Machine-learning estimates, not calculations

crystal, theory, remark, separation work [J m-2]
I-42d CaGeN2(110) on C2/m Gd3BiO3(001), ML-estimated r²SCAN+rVV10, -, 1.4
magnesium (0001) (P6₃/mmc)/KLaTe₂ (101̄4) (R3̄m) stack, ML-estimated r²SCAN+rVV10, this method failed a lab check: work of separation, 0.4
AuSn (101̄1) (P6₃/mmc)/lead (111) (Fm3̄m) stack, ML-estimated r²SCAN+rVV10, -, 1.3
indium bismuthide (102) (P4/nmm)/Pt₃Si (111̄) (C2/m) stack, ML-estimated r²SCAN+rVV10, -, 1.9
Fm-3m Au(100) on Pm-3m LaZn(110), ML-estimated r²SCAN+rVV10, -, 2.9
Pm-3m NiAl(111) on I4/mmm La2O2Te(101), ML-estimated r²SCAN+rVV10, this method failed a lab check: work of separation, 1.3
Pd₄Se (100) (P4̄2₁c)/LaRu₂ (100) (Fd3̄m) stack, ML-estimated r²SCAN+rVV10, -, 3.9
iron (111) (Im3̄m)/hafnium pentatelluride (010) (Cmcm) stack, ML-estimated r²SCAN+rVV10, -, 1.4
ZrNi₃ (101̄1) (P6₃/mmc)/bismuth (011̄2) (R3̄m) stack, ML-estimated r²SCAN+rVV10, -, 2.7
P6/mmm SrPd5(10-10) on P-3m1 Ho2O2Se(0001), ML-estimated r²SCAN+rVV10, this method failed a lab check: work of separation, 1.3
triiron aluminide (100) (Fm3̄m)/tantalum dioxide (100) (P4₂/mnm) stack, ML-estimated r²SCAN+rVV10, -, 2
Fm-3m ScS(100) on Pnna GeAsSe(001), ML-estimated r²SCAN+rVV10, this method failed a lab check: work of separation, 0.8
tungsten disilicide (101) (I4/mmm)/dizirconium silicide (211) (I4/mcm) stack, ML-estimated r²SCAN+rVV10, -, 3.7
I41md TaAs(001) on P63/mcm Y5Ge3(10-10), ML-estimated r²SCAN+rVV10, -, 3.3
SrGeTeO₆ (112̄0) (P312)/germanium dioxide (100) (P4₂/mnm) stack, ML-estimated r²SCAN+rVV10, -, 0.9
BaNb₄O₆ (001) (P4/mmm)/Hf₅Te₄ (110) (I4/m) stack, ML-estimated r²SCAN+rVV10, -, 1.1